Machine-learning estimates, not calculations

He migration by the interstitial mechanism in Si2N2O [Cmc21] (orthorhombic, charge -2) was studied in surrogate r2SCAN, where its energy barrier for diffusion (excluding formation) equals 0.92 eV.
Within ML-estimated HSE06, As on O's site next to Ti on Hf's site in HfO2 [Pca21] (remark: shallow levels aren't counted) is found to have a E(-1/-2) − E_VBM of 4.23 eV.
A Be_i interstitial beside a La_Ga substitution in β-Ga2O3 was studied in ML-HSE06, where its binding energy in the neutral charge state equals 0.22 eV.
The V_Hf defect directly beside the Ag_Hf substitutional defect in Hf0.5Zr0.5O2 in hafnia's polar orthorhombic form, with Hf and Zr in alternate (001) planes was studied in ML-predicted HSE06 (remark: shallow levels aren't counted), where its ε(-1/-2) referenced to the valence band edge equals 1.6 eV.
Within ML-predicted HSE06, the Si_Ga-O_i complex in wurtzite GaN is found to have a charge-neutral pair binding energy of 0.7 eV.
Within ML-predicted HSE06, a complex of interstitial Cr and a Fe interstitial in rutile GeO2 is found to have an energy released by the reaction Cr_i(+3) + Fe_i(+3) → Cr_i–Fe_i(+6) of -2.1 eV.
The Zr-on-W substitution and substitutional F on the S site on neighbouring sites in 2H-WS2 was studied in estimated HSE06, where its binding energy at E_F = mid-gap equals 1.82 eV.
Within surrogate r2SCAN, Ni atom at an interstitial site carrying total charge +1 in TiO2 (anatase) is found to have a migration enthalpy of 0.76 eV.
The -1 state of the interstitial Br atom in YF3 [Pnma] (orthorhombic) was studied in estimated HSE06, where its migration barrier equals 0.76 eV.
Within ML-estimated HSE06, the F_O-Ta_In pair in bixbyite In2O3 is found to have a binding energy (positive if they attract) (F_O(+1) + Ta_In(+2) → F_O–Ta_In(+3)) of -0.84 eV.
Within estimated r2SCAN, substitutional Re on the Au sublattice diffusing with a Au vacancy in Au [Fm-3m] (fcc) is found to have an energy barrier for diffusion (excluding formation) of 1.36 eV.
The nearest-neighbour configuration of Li at an interstitial site and the C-on-Si substitution in α-quartz SiO2 [P3221] was studied in estimated HSE06 (remark: shallow levels aren't counted), where its +1/0 transition level relative to the CBM (downward) equals 2.01 eV.
Cd at a Ga site next to Cu at a Ga site in cubic GaP was studied in estimated HSE06, where its pair binding energy at total charge -2 equals -0.15 eV.
Within ML-predicted HSE06, the first-neighbour pair formed by a single Be vacancy and La at a site normally held by Be in wurtzite BeO (remark: shallow levels aren't counted) is found to have a location of ε(+2/+1) above the valence band edge of 0.58 eV.
Within ML-estimated HSE06, Se on N's site next to a vacancy of N in bulk hexagonal BN (remark: shallow levels aren't counted) is found to have a +2/+1 level, VBM-referenced of 1.92 eV.
Within estimated HSE06, a nearest-neighbor pair of a vacancy on the Si site and a K_Si substitution in SiGe, ordered as zinc blende (the real alloy is random) is found to have a complex binding energy, K_Si(0) + v_Si(0) → K_Si–v_Si(0) of 1.98 eV.
Within ML-HSE06 hybrid DFT, I on Si's site next to interstitial vanadium (V, which isn't a vacancy) in diamond cubic Si [Fd-3m] is found to have a binding energy (neutral defects, positive = bound) of 1.39 eV.
Na at a site normally held by Mo next to Ag substituting for Mo in molybdenite (MoS2) [P63/mmc] was studied in estimated HSE06, where its energy released by the reaction Ag_Mo(0) + Na_Mo(-1) + h⁺ → Ag_Mo–Na_Mo(0) equals 1.42 eV.
Within estimated HSE06, one Na atom in place of a host In atom adjacent to Si on the Zn sublattice in crystalline InGaZnO4, with Ga and Zn ordered in rows is found to have a binding energy of the complex formed via Na_In(0) + Si_Zn(+2) → Na_In–Si_Zn(+2) of 0.4 eV.
Interstitial F atoms in charge state -1 in zinc-blende GaSb was studied in ML-estimated HSE06, where its long-range migration barrier equals 0.94 eV.
Bi(i)^+5 in HfSiO4 [I41/amd] (zircon-type) was studied in estimated r2SCAN, where its migration barrier equals 1.96 eV.
Within surrogate HSE06, interstitial Li next to interstitial N in monoclinic ZrO2 (remark: shallow levels aren't counted) is found to have a +4/+3 level relative to the VBM of 1 eV.
Within surrogate HSE06, F occupying one O site next to the Be_i defect in α-Al2O3 is found to have a defect-pair binding energy for F_O(+1) + Be_i(+2) → F_O–Be_i(+3) of -0.8 eV.
Within ML-HSE06, O on Ge's site next to interstitial Cu in germanium is found to have a binding energy (positive if they attract) (between neutral defects) of 1.19 eV.